Neural-network predictions

When Sr3TeSe4 (#65) is calculated with ML-r2SCAN+rVV10, the cohesive energy is 4.16 eV/atom. When MgGa2O2 (#11) is calculated with ML-r2SCAN, the cohesive energy is 4.41 eV/atom.